rhombohedral Lu4Co2SO8 (R3c)
functional: ML-HSE06
predicted E_gap: 2.87 eV

orthorhombic Cd3Zn2Se4Te (Imm2)
functional: ML-DD-r²SCANH with spin-orbit coupling
predicted E_gap: 1.58 eV

tetragonal MgBaPoO4 (P4122)
functional: ML-DD-r²SCANH with spin-orbit coupling
predicted E_gap: 3.46 eV

monoclinic Rb2Se2O7 (P21)
functional: ML-HSE06
predicted E_gap: 5.37 eV